Estimates, from a fitted model

# ML-estimated elastic stiffness constant C33 [GPa]
CoAsO2 = 198
Bi3AsS3 = 58
Ho0.7Ca0.3Mg2 (space group P6_3/mmc) = 76
Si2H = 50
CuCr1.9Rh0.1O4 = 233
PtSi2 = 229
ZnSi2 = 152
SnMgF4 (space group P4/nmm) = 44.1
La2S0.3O2.7 = 178
V2La2SrN6 = 222
Sc2N (space group R-3m) = 202
Mn2.98Mg0.02Sn = 163
SnTe2 = 38.5
Pb0.9Pd0.1O = 56
ErAsO4 = 346
Zr3P2 (space group P4/mbm) = 226
HoAlNi = 129
Mg0.99Mn0.01O2H2 = 48.8
MoC (space group P-6m2) = 872
Sr3TmSCl3F4 = 79
Rb3N = 20.9
FeLu3GdAs3O15 = 244
ScNi2B2Si = 300
Li0.94Ni0.75Co0.25O2 = 223
NiH2S2 = 43.5
Mg2Mn = 92
Ba0.1Mg0.9TiO3 (space group P4mm) = 198
Zr3Be13 = 285